Machine-learning estimates, not calculations

formula  method  remark  W$_{sep}$ [J/m2]
P-62m SrAs(10-10) on C2/m BiS2(10-1)  estimated r2SCAN+rVV10  -  1.2
Cmcm TlI(001) on Fm-3m CdO(100)  estimated r2SCAN+rVV10  -  0.5
trigonal BaMg$_{2}$Bi$_{2}$ (0001) grown on orthorhombic PbO (100)  estimated r2SCAN+rVV10  -  0.4
orthorhombic BaBr$_{2}$ (100) grown on rhombohedral BaTiF$_{6}$ (01-12)  estimated r2SCAN+rVV10  -  0.4
P213 PtAl(111) on P63/mmc MoTe2(0001)  estimated r2SCAN+rVV10  this method failed a lab check: work of separation  1.2
Cmcm ZrGe2(010) on P63/mmc Re(10-10)  estimated r2SCAN+rVV10  -  4.4
cubic Cs$_{2}$SnCl$_{6}$ (111) grown on zircon-type CaCrO$_{4}$ (100)  estimated r2SCAN+rVV10  -  0.4
P-6m2 WN(10-10) on Pm-3m KNiF3(100)  estimated r2SCAN+rVV10  this method failed a lab check: work of separation  1.1
hexagonal TaS$_{2}$ (0001) grown on rhombohedral Bi$_{2}$Te$_{2}$S (0001)  estimated r2SCAN+rVV10  this method failed a lab check: work of separation  0.3
P2/c InTaO4(110) on Pn-3m Cu2O(110)  estimated r2SCAN+rVV10  -  1.2
orthorhombic PbO (100) grown on orthorhombic BaPdS$_{2}$ (010)  estimated r2SCAN+rVV10  -  0.5
hexagonal TaSi$_{2}$ (0001) grown on fcc Ag (110)  estimated r2SCAN+rVV10  -  2.4